Machine-learning estimates (not first-principles results):

Al0.5625Ga0.4375As0.8125P0.1875–In0.3125Al0.5Ga0.1875As0.25P0.75 heterointerface, pseudomorphic on GaAs(001) by ML-HSE06 + spin-orbit coupling (remark: this method failed a lab check) -> E_c(In0.3125Al0.5Ga0.1875As0.25P0.75) - E_c(Al0.5625Ga0.4375As0.8125P0.1875) -0.09 eV
gallium antimonide–In0.3125Al0.5625Ga0.125Sb heterointerface, pseudomorphic on GaSb(001) by ML-HSE06 + spin-orbit coupling (remark: this method failed a lab check) -> E_c(In0.3125Al0.5625Ga0.125Sb) - E_c(GaSb) 0.42 eV
AlAs/InAs0.5625P0.4375 on GaAs(001) by ML-HSE06 + spin-orbit coupling (remark: this method failed a lab check) -> E_c(InAs0.5625P0.4375) - E_c(AlAs) -0.54 eV
Hg0.3125Cd0.6875Te/Hg0.5Mg0.5Se0.4375Te0.5625 on CdTe(001) by ML-HSE06 + spin-orbit coupling (remark: this method failed a lab check) -> E_c(Hg0.5Mg0.5Se0.4375Te0.5625) - E_c(Hg0.3125Cd0.6875Te) -0.01 eV